Wherever a method is named below, the value is a machine-learned estimate of what it would give, not a calculation or measurement. Some random noise has been added.

In the case of a film of W(110) on TaN(110) (rock salt structure) with F at an areal density of 13.5 nm^-2 at the interface (remark: this method has passed no lab check, and failed one on pairs that react), the work of separation (relaxed, with the impurity staying on whichever surface gives the lower energy) from ML-estimated r²SCAN+rVV10 is about 0.45 J/m^2.
According to ML-estimated r²SCAN+rVV10, the interfacial work of separation (both surfaces relaxed, impurity retained by the one that binds it more strongly) for the Ir(111)/OsB$_2$(210) (ruthenium diboride type) junction incorporating O at a coverage of 0.83 ML (remark: this method has passed no lab check, and failed one on pairs that react) equals 0.74 J/m^2.
Note on an interface holding 9.0 atoms/nm² of F between Pd(001) and ZrO$_2$($\bar{1}$11) (baddeleyite structure) (remark: not checked against measurements): relaxed separation work with ML-estimated r2SCAN is 1.0 J/m^2.
Turning to In(101) in contact with N-terminated TaN(0001) (tungsten carbide structure) across an interface containing a sheet density of 7.5e14 Cr atoms per cm² (remark: this method has passed no lab check, and failed one on pairs that react), the ML-estimated r²SCAN+rVV10 relaxed adhesion energy (work per area to split the interface, minimized over which surface keeps the impurity) amounts to about 2.5 J/m^2.
Our ML-estimated r2SCAN estimate of the relaxed work of adhesion for PtCoO$_2$(01$\bar{1}$2) (delafossite type) covered first with C at a coverage of 0.44 ML and then with Pt(001) (remark: not checked against measurements) is 1.40 J/m^2.
Modelling a film of Ru(0001) on TaN(001) (rock salt structure) with 4.2e14 atoms/cm² of H at the interface (remark: this method has passed no lab check, and failed one on pairs that react) with ML-estimated r²SCAN+rVV10, one finds that the work of separation (relaxed, with the impurity staying on whichever surface gives the lower energy) is about 3.60 J/m^2.
Method: ML-estimated r²SCAN+rVV10; property: relaxed work of separation (cost per unit area of detaching the film, with the impurity on the more favourable face); structure: a film of Cu(111) on SiO$_2$(101) (α-cristobalite structure) with 1.2e15 O atoms per square centimetre at the interface (remark: this method failed a lab check: a work of adhesion's change between two substrates); value: about 0.5 J/m^2.
In the ML-estimated r2SCAN description of Au(111) on NbN(001) (rock salt type) with 12.2 atoms of B per square nanometre trapped beneath the film (remark: not checked against measurements), the interfacial work of separation is 1.46 J/m^2.
Turning to a film of Cu(111) on Al-terminated Nb$_2$AlC(0001) (211 MAX type) with a sheet density of 1.1e15 F atoms per cm² at the interface (remark: this method has passed no lab check, and failed one on pairs that react), the ML-estimated r²SCAN+rVV10 work of separation (relaxed separated slabs minus the joined interface, per unit area, with the impurity on its preferred side) amounts to 0.60 J/m^2.
The work of separation after relaxation obtained with ML-estimated r²SCAN+rVV10 for the Au(111)/SnO$_2$(110) (rutile type) interface with a sheet density of 3.5e14 N atoms per cm² (remark: this method failed a lab check: a work of adhesion's change between two substrates) is about 0.54 J/m^2.
The predicted interfacial work of separation (both surfaces relaxed, impurity retained by the one that binds it more strongly) for Mo(110) on La$_2$O$_3$(0001) (A-type sesquioxide type) with a sheet density of 1.0e15 N atoms per cm² trapped beneath the film (remark: not checked against measurements), using ML-estimated r2SCAN, is about 1.13 J/m^2.
The short answer is that the ML-estimated r²SCAN+rVV10 relaxed film-substrate work of separation for Sn(100) in contact with HfO$_2$(001) (baddeleyite structure) across an interface containing F at 3.8 atoms per nm² (remark: this method failed a lab check: a work of adhesion's change between two substrates) is 1.48 J/m^2.
For a system consisting of Cu(001) bonded to TiC(110) (rock salt type) with an amount of Cl equivalent to 0.17 ML in between (remark: not checked against measurements), the ML-estimated r2SCAN impurity-modified work of separation is 2.2 J/m^2.
For the relaxed work of separation (cost per unit area of detaching the film, with the impurity on the more favourable face) for SiO$_2$(101) (α-cristobalite structure) coated with Cu(111), with S at 0.56 monolayer coverage at the boundary (remark: this method failed a lab check: a work of adhesion's change between two substrates), the ML-estimated r²SCAN+rVV10 value is 0.43 J/m^2.
For BaO-terminated BaZrO$_3$(001) (cubic perovskite type) covered first with 4.5 F atoms per square nanometre and then with Au(111) (remark: not checked against measurements), ML-estimated r2SCAN gives the work of adhesion (energy per area to part the interface into relaxed surfaces, leaving the impurity where the energy is lower) as 0.2 J/m^2.
As for Sn(100)/ZnWO$_4$(010) (wolframite type) with 6.6e14 atoms/cm² of P between film and substrate (remark: this method failed a lab check: a work of adhesion's change between two substrates), the relaxed work of separation with ML-estimated r²SCAN+rVV10 comes out at 0.43 J/m^2.
The short answer is that the ML-estimated r2SCAN relaxed work of separation (cost per unit area of detaching the film, with the impurity on the more favourable face) for the Cu(111)/Si-terminated La$_2$SiO$_5$(010) (X1 oxyorthosilicate type) junction incorporating S at 7.3 atoms per nm² (remark: not checked against measurements) is about 0.3 J/m^2.
